Surrogate-model predictions for materials that may not exist (not calculations)

Ge3As4 (space group I-42m) was studied in ML-r²SCAN, where its clamped-ion permittivity ε∞ computed with the r2SCAN functional equals 17.
Within ML-r²SCAN, BaPb7F16 (space group P41) is found to have a high-frequency dielectric constant of 3.2.
ordered BeTe0.5S0.5 (space group Cm) was studied in ML-HSE06, on the structure from r2SCAN+rVV10, where its high-frequency dielectric constant (HSE06) equals 5.9.
Within ML-r²SCAN, Pa6Mn8Co4O27 (space group P-3m1) is found to have a high-frequency dielectric constant of 5.8.